Estimates, from a fitted model

ML-estimated band gap E_g [electronvolts]:
Ag7.85Au0.15GeTe6, 0.51
Mn0.06TePb0.94, 0.37
Ag2FeGaO4, 2.09
Cr1.92S0.08O3, 2.97
Al0.9In0.1N, 4.96
Rb2Si6Se9S4, 2.91
Au2HgSe3.6Te0.4, 0.71
SrHBr0.4Cl0.6, 4.69
Cs2AgBi0.74Sb0.26Br6, 2.14
P4Se8Ga, 1.93
Na2SrGeC6S13, 2.78
Br0.2Cl5.8Cs2Sn, 4.46
Ni2FeOsO6, 1.12
NaAlS2, 4.34
SnSb0.85As0.15BS4, 2.04
K3Pr0.95La0.05As2S8, 2.30
Zn4Ge3S9Cl2 [P63], 2.97
FeGa(SeO3)3, 2.85
GeSbTe3, 0.43
La5P2S9Cl3, 3.15
Bi1.5Sb0.5Te2.06Se0.94, 0.24
Ta2Cu9Se3O23, 2.39
CdSiAg2Se4, 2.01
Fe0.92Mn0.08H4Cl2O2 [C2/m, No. 12], 3.52
Al0.84Ga0.16P, 2.47
Cs(SiSe2)2, 2.68
HgCl2O6, 5.42
Pr6Ti3Zn3CO19, 3.27
Ca3FeO4F [I4/mcm], 2.37
CuPtO3, 1.42
RbNaCoS2, 1.81
Br2OGa, 3.22